These calculated values have been blurred a little, so none is exact

diamond cubic silicon in Fd-3m, C_Si–Fe_i pair; approximate DFT-HSE06; pairing energy (C_Si× + Fe_i• ⇌ (C_Si–Fe_i)•, energy cost of separating the pair) 0.28 eV
corundum (alumina), Ga_Al–O_i pair; approximate DFT-HSE06; transition level ε(0/−2) measured from the VBM 4.38 eV
β-gallium oxide in C2/m, Ca_Ga–Ge_Ga pair; approximate DFT-HSE06; pairing energy (Fermi level in the middle of the gap, energy cost of separating the pair) 0.41 eV
CuAu-type GaInAs2, Te_As–V_In pair, an ordered alloy; approximate DFT-HSE06 (remark: v_In can rearrange into a lower defect); pairing energy (neutral pair from neutral constituents, energy cost of separating the pair) 1.16 eV
polar orthorhombic hafnium oxide in Pca2_1, N_O–Ti_Hf pair; approximate DFT-HSE06; transition level ε(+1/−1) measured from the VBM 2.25 eV
alpha-quartz SiO2 in P3221, Hf on Si's site next to interstitial Li; approximate DFT-HSE06 (remark: the host may rearrange around Hf_Si–Li_i(-1); the host may rearrange around Li_i(-1)); pairing energy (Hf_Si× + Li_i′ ⇌ (Hf_Si–Li_i)′, energy cost of separating the pair) 0.98 eV
wurtzite AlN in P63mc, Ga on Al's site next to a vacancy of N; approximate DFT-HSE06; transition level ε(−1/−2) measured from the VBM 5.29 eV
hexagonal Ru (ruthenium) in P6_3/mmc, ruthenium-vacancy-assisted migration of ruthenium-site zirconium, hcp; approximate DFT-r2SCAN; energy barrier for three-dimensional migration 2.5 eV
InGaZnO4 in P2/m, N on O's site next to N on O's site, an ordered alloy; approximate DFT-HSE06; transition level ε(+1/−1) measured from the VBM 2.46 eV
cubic GaAs (gallium arsenide) in F-43m, arsenic-vacancy-assisted migration of arsenic-site selenium, zinc-blende, +2 charge state; approximate DFT-HSE06 (remark: The guest and the vacancy have formal charges of one sign, so they may repel, and be kept together only by the definition); energy barrier for three-dimensional migration 2.47 eV
periclase (magnesium oxide), Sc_Mg–Ti_Mg pair; approximate DFT-HSE06; transition level ε(+2/+1) measured down from the CBM 2.63 eV
hexagonal lanthanum oxide in P-3m1, Si_La–Sr_La pair; approximate DFT-HSE06; pairing energy (neutral pair from neutral constituents, energy cost of separating the pair) 4.64 eV